Approximate values from a learned model for possibly hypothetical materials

Task: estimate the ML-r²SCAN result for InYF6 in Fm-3m.
Answer: hole mass 4 m0

Task: estimate the ML-r2SCAN+rVV10 result for ScKRb2Sb2 in Ibam.
Answer: hole mass 1.2 m0

Q: What does ML-r2SCAN+rVV10 give for NbLiOF4 in C2?
A: The hole mass is 10 m0.

Task: estimate the ML-r2SCAN+rVV10 result for AlZnSbTe in Pca21.
Answer: hole mass 0.5 m0

Q: What does ML-r2SCAN+rVV10 give for AuLaBaS3 in P21/m?
A: The hole mass is 0.9 m0.

Task: estimate the ML-HSE result for Cs3VF6 in P21/c.
Answer: hole mass 44 m0

Task: estimate the ML-r2SCAN+rVV10 result for BaFrSbS4 in P21/m.
Answer: hole mass 1.2 m0

Task: estimate the ML-r2SCAN+U result for Tl4MoF7 in C2/m.
Answer: hole mass 10 m0

Q: What does ML-r2SCAN+rVV10 give for La2Ba3Sb4 in R3?
A: The hole mass is 0.5 m0.

Task: estimate the ML-r²SCAN result for Cu4Al3ScO10 in R3c.
Answer: hole mass 6 m0

Task: estimate the ML-r²SCAN result for KV3O12Se2 in C2/c.
Answer: hole mass 4 m0

Q: What does ML-r2SCAN+U give for Mo2AgCuF11 in Pbam?
A: The hole mass is 8 m0.

Q: What does ML-r2SCAN+rVV10 give for C15H15F3N2O2Te in P-1?
A: The hole mass is 8 m0.

Task: estimate the ML-r2SCAN+rVV10 result for Fr6I5Br in C2/m.
Answer: hole mass 4 m0

Q: What does ML-r²SCAN give for Gd6SeO12 in R-3?
A: The hole mass is 5 m0.

Task: estimate the ML model of a calculation of effective masses (r2SCAN on HSE06's structure, without spin-orbit coupling) result for KBi4Cd2O4F9 in Cmc21.
Answer: average effective mass of holes 7 m0